# Approximate values from a learned model for possibly hypothetical materials

formula & symmetry & case & functional & remark & result \\
\hline
Re in the Cu matrix (T = 550 K) & - & - & ML-r2SCAN & - & ΔG_seg (bulk → GB) -0.3 eV \\
CaScGa3S7 & P21 & - & ML-r2SCAN & without LO-TO splitting & highest Γ-point phonon frequency 411 cm⁻¹ \\
tetragonal EuTmIrPt₆ & I-4m2, tetragonal & (1 1 8) surface & ML-r2SCAN & - & electron work function 4.4 eV \\
tetragonal In₁₂Si₂GeO₂₄ & P4₁2₁2, tetragonal & oxygen self-interstitial & ML-r2SCAN with HSE06 band edges & further charges may be stable & (+/0) donor level above the valence band 1.2 eV \\
amorphous ScSmO3 on Ge & - & - & ML-r2SCAN with hybrid band edges & a learned potential made the glass; this method failed a lab check; 4f levels left out & ΔEc (barrier for electrons) 2.6 eV \\
orthorhombic copper germanide (Cu₃Ge) & Cmcm, orthorhombic & copper vacancy diffusion, path: the easiest & ML-r2SCAN on a learned potential's paths & - & diffusion energy barrier 0.5 eV \\
a-S₃₀Sb₁₄Se₅₆ & - & - & ML-r2SCAN+rVV10 & a learned potential made the glass & volumetric mass density 4.0 g cm⁻³ \\
a-Hf₀.₇₃Nb₀.₁₄Al₀.₁₃O₂.₀₀₅ & - & - & ML-r2SCAN & a learned potential made the glass & zero-frequency dielectric constant 19 \\